Machine-learning estimates:

Within ML-r²SCAN, MgBi2RuO6 (R3, no. 146) (remark: without LO-TO splitting) is found to have a highest phonon wavenumber at q = 0 (without LO–TO splitting) of 653 cm⁻¹.
TlIn3Cu2S2O4 (Pm) was studied in ML-r2SCAN+rVV10 (remark: without LO-TO splitting), where its highest phonon wavenumber at q = 0 (without LO–TO splitting) equals 588 cm⁻¹.
Within ML-r²SCAN, Sc7In24SbS48 (R3, no. 146) (remark: without LO-TO splitting) is found to have a highest phonon wavenumber at q = 0 (without LO–TO splitting) of 356 cm⁻¹.
Within ML-r2SCAN+rVV10, GeP2O6F2 (P-3, no. 147) (remark: without LO-TO splitting) is found to have a highest phonon wavenumber at q = 0 (without LO–TO splitting) of 1183 cm⁻¹.
Within ML-r²SCAN, SrAgGe6Te15As7 (P21/c, no. 14) (remark: without LO-TO splitting) is found to have a highest phonon wavenumber at q = 0 (without LO–TO splitting) of 231 cm⁻¹.
Sr3Zn8Fe21Cu3 (Fm-3m, no. 225) was studied in ML-r²SCAN (remark: without LO-TO splitting), where its highest phonon wavenumber at q = 0 (without LO–TO splitting) equals 302 cm⁻¹.
GeTi2O5Se (Cc, no. 9) was studied in ML-r2SCANh (remark: without LO-TO splitting), where its highest phonon wavenumber at q = 0 (without LO–TO splitting) equals 850 cm⁻¹.
CaBeSn2As4 (I-4, no. 82) was studied in ML-r2SCAN+rVV10 (remark: without LO-TO splitting), where its highest phonon wavenumber at q = 0 (without LO–TO splitting) equals 430 cm⁻¹.
Within ML-r²SCAN, ZrBi (Pmma, no. 51) (remark: without LO-TO splitting) is found to have a highest phonon wavenumber at q = 0 (without LO–TO splitting) of 181 cm⁻¹.
Within ML-r²SCAN, Al4Ga2Ir3O15 (P4/mmm, no. 123) (remark: without LO-TO splitting) is found to have a highest phonon wavenumber at q = 0 (without LO–TO splitting) of 823 cm⁻¹.
Within ML-r²SCAN, K2CeSi3O9 (P63/m, no. 176) (remark: without LO-TO splitting) is found to have a highest phonon wavenumber at q = 0 (without LO–TO splitting) of 1133 cm⁻¹.
Li2Ti12O25 (P1, no. 1) was studied in ML-HSE (remark: without LO-TO splitting), where its highest phonon wavenumber at q = 0 (without LO–TO splitting) equals 953 cm⁻¹.
SrSnAs2 (C2/c, no. 15) was studied in ML-r2SCAN+rVV10 (remark: without LO-TO splitting), where its highest phonon wavenumber at q = 0 (without LO–TO splitting) equals 227 cm⁻¹.
Within ML-r²SCAN, Na2P2O6 (P21/m, no. 11) (remark: without LO-TO splitting) is found to have a highest phonon wavenumber at q = 0 (without LO–TO splitting) of 1297 cm⁻¹.
Sr(N3)2 (P21/m, no. 11) was studied in ML-r²SCAN (remark: without LO-TO splitting), where its highest phonon wavenumber at q = 0 (without LO–TO splitting) equals 2234 cm⁻¹.
Ta2VCo2Pb3O13 (P21, no. 4) was studied in ML-r2SCAN+U (remark: without LO-TO splitting), where its highest phonon wavenumber at q = 0 (without LO–TO splitting) equals 867 cm⁻¹.